ML-r2SCAN gives the RaSrO2 (10-14) surface (No. 166) an ionization potential of 3.25 eV.

ML-r2SCAN+D4 predicts that the BaPb2Cl6 (11-20) surface (No. 162) has an ionization potential of 6.96 eV.

ML-r2SCAN+U predicts that the Y3Cr2In3O12 (0001) surface (No. 148) has an ionization potential of 4.93 eV.

ML-r2SCAN predicts that the (130) surface of Tl2Sr2O5 (Cmcm) has an ionization potential of 4.47 eV.

ML-r2SCAN+rVV10 gives the YAg3Te3 (0001) surface (No. 148) an ionization potential of 5.32 eV.

ML-r2SCAN+rVV10 predicts that the YBi3Se6 (023) surface (No. 67) has an ionization potential of 5.42 eV.

ML-r2SCAN+rVV10 predicts that the LiCa6Mg4ScS12 (10-2) surface (No. 5) has an ionization potential of 5.33 eV.

ML-r2SCAN gives the Li2NiF4 (111) surface (No. 55) an ionization potential of 6.00 eV.

ML-LDA gives the (111) surface of MgBeS2 (Cm) an ionization potential of 6.46 eV.

ML-r2SCAN+rVV10 predicts that the Sb6As8Te21 (0001) surface (No. 159) has an ionization potential of 4.99 eV.

ML-r2SCAN+D4 predicts that the Rb4RuF6 (11-20) surface (No. 167) has an ionization potential of 2.31 eV.

ML-r2SCAN predicts that the Si5C2F12 (210) surface (No. 215) has an ionization potential of 8.03 eV.